compound & space group & system & method & remark & result \\
\hline
MnV2As5Pd & P4/m & - & ML-DFT (r2SCAN) & - & ΔHf -0.34 eV atom⁻¹ \\
KInP2O7 & P21/c & (100) surface, from the bulk band edges & ML-hybrid DFT (HSE06) & - & E_vac − E_VBM 8.16 eV \\
hexagonal Ti5Sb3Se & P6_3/mcm & (10-10) face & ML-DFT (r2SCAN) & - & CH3 adsorption energy using the regularized-restored SCAN (r²SCAN) functional -0.16 eV \\
Fe3OsO7 & P-1 & - & ML-r2SCAN+U & - & modulus of rigidity (G) 86 GPa \\
orthorhombic PbSn2S5 & Cmcm & (1 7 0) face, from the bulk band edges & ML-r2SCAN+rVV10 & - & E_vac − E_VBM 5.97 eV \\
monoclinic Sc6AsTe3S2 & C2/m & (0 2 1) face & ML-DFT (r2SCAN) & - & WF 3.42 eV \\
monoclinic Sc10Ti5In3Ir18 & Cm & - & ML-DFT (r2SCAN) & - & plasma energy ħω_p 2.81 eV \\
PdAg/a-Al2O3 stack & - & - & ML-DFT (r2SCAN) & a learned potential made the glass; this method failed a lab check & effective work function 4.51 eV \\